Machine-learning estimates for known or invented materials:

Within ML-r2SCAN, Ca2MgZn2Ga2 [R-3m] is found to have an unscreened plasma frequency of 3.83 eV.

Within ML-r2SCAN, tetragonal Ca4AgGa [P4/mmm, no. 123] is found to have an unscreened plasma frequency of 3.98 eV.

hexagonal Sr4Ac3Al6Cu6 [P6/mmm, no. 191] was studied in ML-r2SCAN, where its unscreened plasma frequency equals 2.81 eV.

cubic V6Ga2N [Fm-3m, no. 225] was studied in ML-r2SCAN, where its unscreened plasma frequency equals 2.20 eV.

Within ML-r2SCAN, orthorhombic Y2Zr2Sc4AuC2 [Cmmm, no. 65] is found to have an unscreened plasma frequency of 2.04 eV.

Within ML-r2SCAN, Co4Mn2Fe3 [P-3m1] is found to have an unscreened plasma frequency of 5.54 eV.

Within ML-r2SCAN, monoclinic BaMgPd2Ga4 [Pm, no. 6] is found to have an unscreened plasma frequency of 4.44 eV.

orthorhombic ScTi10AlAu12 [Immm, no. 71] was studied in ML-r2SCAN, where its unscreened plasma frequency equals 3.08 eV.